Predictions of a model fitted to DFT for materials that may not exist (not first-principles results):

With ML-r2SCAN meta-GGA, we obtain for the barium vanadium nitride Ba2VN3 (C2/c) a band gap E_g neglecting spin-orbit coupling (r2SCAN) of 1.69 eV.
Calculations on the lithium gallium aluminum selenide Li2GaAlSe4 (I-4) with ML-r2SCAN meta-GGA yield a band gap E_g neglecting spin-orbit coupling (r2SCAN) of 3.08 eV.